{"formula": "Gd₂Te₂O₉", "sg": "C2/c", "xc": "ML-HSE06", "magnetisation [T]": 0.01}
{"formula": "Mg₈Ga₁₆Co₇Au₁₆", "sg": "Immm", "xc": "ML-r2SCAN", "magnetisation [T]": 0.01}
{"formula": "Fr₃NiO₂", "sg": "P4₂/mnm", "xc": "ML-r2SCAN", "magnetisation [T]": 0.04}
{"formula": "SrLuCrTcO6", "sg": "C2", "xc": "ML-r2SCAN+U", "magnetisation [T]": 0.00}
{"formula": "Ag4V7(AsF6)F42", "sg": "P1", "xc": "ML-r2SCAN+D4", "magnetisation [T]": 0.02}
{"formula": "Nd4Zr6CrTe3As3", "sg": "P-62m", "xc": "ML-r2SCAN", "remark": "4f moments left out", "magnetisation [T]": 0.01}
{"formula": "La2CePrY2Sb6", "sg": "R3m", "xc": "ML-r2SCAN", "remark": "4f moments left out", "magnetisation [T]": 0.01}
{"formula": "TaW₂Os₂NiB₃", "sg": "P23", "xc": "ML-r2SCAN", "magnetisation [T]": 0.01}